These calculated values have been blurred a little, so none is exact.

For reference, the approximate r²SCAN metastable transition level above valence band (0/-1) for C on Al's site next to a vacancy of O in alpha-Al2O3 (R-3c) (remark: C_Al–v_O(-1) can rearrange into a lower defect; C_Al–v_O can rearrange into a lower defect) is 3.36 eV.
Evaluating the metastable transition level above valence band (-3/-4) for germanium replacing yttrium adjacent to a missing yttrium atom in C-type Y2O3 (remark: Ge_Y–v_Y(-4) may not be converged) with approximate r²SCAN gives about 3.80 eV.
At the approximate HSE level, the metastable transition level above valence band (0/-1) for gallium replacing tin adjacent to sodium replacing tin in α-SnO (P4/nmm) is 1.20 eV.
What does approximate HSE give for the metastable transition level above valence band (+5/+4) of chlorine replacing oxygen adjacent to silicon replacing zirconium in monoclinic ZrO2 (remark: Cl_O–Si_Zr(+5) can rearrange into a lower defect; Cl_O–Si_Zr(+5) may not be converged; the host may rearrange around Cl_O–Si_Zr(+5))? about 0.3 eV.
When interstitial hydrogen adjacent to interstitial hydrogen in AlN is treated with approximate HSE, the metastable transition level above valence band (+1/0) is about 0.38 eV.
For a system consisting of W on Hf's site next to a vacancy of Hf in monoclinic HfO2 (P21/c) (remark: W_Hf–v_Hf can rearrange into a lower defect), the approximate HSE metastable transition level above valence band (-1/-2) is about 1.4 eV.
In the case of Ga on Al's site next to Mg on Al's site in α-Al2O3 (R-3c) (remark: some electrons of Ga_Al–Mg_Al(-3) may be the host's own), the metastable transition level above valence band (-2/-3) from approximate r²SCAN is 6.77 eV.
With the approximate HSE functional, the metastable transition level above valence band (+2/+1) for magnesium replacing zinc adjacent to a missing oxygen atom in monoclinic InGaZnO4 (P2/m, ordered arrangement of the alloy atoms) works out to 2.80 eV.
Result for carbon replacing oxygen adjacent to nitrogen replacing oxygen in α-quartz SiO2 (P3221) (remark: C_O–N_O(-3) may not be converged), approximate HSE level, metastable transition level above valence band (-2/-3): about 5.46 eV.
With approximate HSE, the metastable transition level above valence band (-4/-5) for a vacancy of Hf next to a vacancy of O in HfZrO4 (Pc, an ordered alloy) (remark: v_Hf–v_O(-4) may not be converged) is 5.58 eV.
Approximate r²SCAN predicts the metastable transition level above valence band (-4/-5) for tantalum replacing hafnium adjacent to an oxygen interstitial in monoclinic HfZrO4 (Pc, ordered arrangement of the alloy atoms) (remark: the host may rearrange around Ta_Hf–O_i(-4); some electrons of Ta_Hf–O_i(-4) may be the host's own) to be 4.56 eV.
Approximate HSE | a silicon divacancy in 3C-SiC (remark: v_Si–v_Si(0) can rearrange into a lower defect) | metastable transition level above valence band (0/-1) | 2.22 eV
Turning to interstitial H in zinc-blende ZnS (F-43m), the approximate r²SCAN metastable transition level above valence band (+1/0) amounts to about 2.01 eV.
Approximate PBE0 metastable transition level above valence band (-3/-4) for zinc replacing indium adjacent to a missing indium atom in bixbyite In2O3 (Ia-3) (remark: Zn_In–v_In(-4) may not be converged): 3.1 eV.
